ML estimates for real and hypothetical materials (not simulated directly):

Within ML-r2SCAN+rVV10, Sn3Bi2Te6 in C2/m is found to have an estimated band-gap energy of 0.15 eV. Bi8Cd2Zr5Mg4 in C2 was studied in ML-r2SCAN+rVV10, where its estimated band-gap energy equals 0.00 eV. Within ML-r2SCAN+rVV10, ZrW2O8 in P-3m1 (remark: without LO-TO splitting) is found to have a top zone-centre optical mode of 1035 1/cm. CoCaGeO4 in R-3m was studied in ML-r2SCAN (remark: without LO-TO splitting), where its top zone-centre optical mode equals 778 1/cm. Al2Rh4Y in Pnnm was studied in ML-PBEsol, where its bulk modulus B equals 170 GPa. Within ML-RPBE, the (10-11) facet of CuPd in R-3m is found to have an E_ad of H using RPBE of -0.27 eV. Ba on Na's site in NaBa3SiS3 in I-43m was studied in ML-r2SCAN with HSE06 band edges (remark: further charges may be stable), where its ε(0/-1) − E_v equals 2.08 eV. Within ML-r2SCAN, BeK4B10H4O20 in Amm2 is found to have a valence-band hole effective mass of 9.6 m_e. The (0001) facet of platinum diselenide (PtSe2) in R-3m was studied in ML-r2SCAN+rVV10, where its surface energy per unit area equals 0.18 J m⁻². Within ML-HSE06, LaBiSnS5 in Pbam is found to have an estimated band-gap energy of 0.85 eV. SrGe2O5 in P-1 was studied in ML-DD-RSH-CAM with spin-orbit coupling, where its estimated band-gap energy equals 6.08 eV. amorphous Bi57Sn43 oxide was studied in ML-r2SCAN (remark: a learned potential made the glass), where its ε(0) equals 21.2. The (010) facet of Al2Mg2LiPTe4 in Cc was studied in ML-r2SCAN, where its surface energy per unit area equals 0.44 J m⁻². lead(II) oxide (PbO) in Fmm2 was studied in ML-HSE06, where its clamped-ion dielectric permittivity ε(∞) equals 6.03. Within ML-r2SCAN, the Al2O3/NiPd interface (remark: a learned potential made the glass; this method failed a lab check) is found to have an effective gate work function φ_m,eff of 4.80 eV. melt-quenched amorphous SnO2-ZrO2-In2O3-WO3 (32.6 mol% ZrO2, 14.6 mol% WO3 and 12.4 mol% In2O3, balance SnO2) was studied in ML-r2SCAN (remark: a learned potential made the glass), where its ε(0) equals 16.9. Within ML-r2SCAN, Ag6CoHf3Te6S4 in Imm2 is found to have a formation energy per atom of -0.63 eV per atom. The (10-12) facet of PaMg2N2 in P-3m1 was studied in ML-r2SCAN+rVV10, where its surface energy per unit area equals 1.20 J m⁻². Within ML-r2SCAN+rVV10 with HSE06 band edges, a sulfur antisite on the yttrium site in YCaAsS in R3m (remark: further charges may be stable) is found to have an ε(0/-1) − E_v of 0.57 eV. Copper replacing lanthanum in LaSiAsP2 in Pna2_1 was studied in an ML model of the study of a defect (r2SCAN+rVV10, against HSE06's band edges, with one trapped carrier's self-interaction removed) (remark: further charges may be stable), where its E_f(defect) at E_F = (E_V + E_C)/2 for the most favorable chemical potentials equals 2.54 eV. AuLa3GeS7 in P6_3 was studied in ML-r2SCAN (remark: without LO-TO splitting), where its top zone-centre optical mode equals 415 1/cm. Within ML-HSE06 with spin–orbit coupling, the In0.4375Ga0.5625As/In0.25Al0.75As0.875Sb0.125 heterojunction, strained to InP (001) (remark: this method failed a lab check) is found to have a VBM of In0.4375Ga0.5625As relative to In0.25Al0.75As0.875Sb0.125 of 0.21 eV. Within ML-HSE06, Al5TlIn5YTeS17 in P1 is found to have an estimated band-gap energy of 2.27 eV. Within ML-r2SCAN, La3BaSbSi3O13 in P2_1 is found to have a conduction-band effective mass of 4.0 m_e. Within ML-r2SCAN+rVV10, BiNa2K in Pmmn is found to have a valence-band hole effective mass of 0.82 m_e. Within ML-HSE06 with spin–orbit coupling, In0.1875Al0.8125N/Al0.3125Ga0.6875N on Al0.0625Ga0.9375N(0001) (remark: this method failed a lab check) is found to have a CBM of Al0.3125Ga0.6875N relative to In0.1875Al0.8125N of 0.04 eV. β-AlIn0.25Ga0.75O3/β-AlGaO3 on β-Al0.5Ga1.5O3(001) was studied in an ML model of a dielectric-dependent hybrid with spin–orbit coupling (remark: this method failed a lab check), where its VBM of β-AlIn0.25Ga0.75O3 relative to β-AlGaO3 equals 0.01 eV. Within an ML model of a dielectric-dependent hybrid with spin–orbit coupling, β-AlGaO3/β-Al1.5In0.5O3 on β-AlIn0.25Ga0.75O3(−201) (remark: this method failed a lab check) is found to have a CBM of β-Al1.5In0.5O3 relative to β-AlGaO3 of 0.16 eV. Na3Li11Zn12TcF42 in P-3m1 was studied in ML-r2SCAN and HSE06, where its static dielectric constant ε_0 equals 8.6. Cr2Si3Ag4S8 in P6_3/m was studied in ML-r2SCAN, where its modulus of elasticity in shear equals 18.0 GPa. NiV2Cs6S8 in P-1 was studied in ML-HSE06, where its estimated band-gap energy equals 2.03 eV. CuAu(101) on SnO2(101) (rutile structure) was studied in ML-r2SCAN+rVV10 with HSE06 band edges, where its electron injection barrier equals 0.05 eV.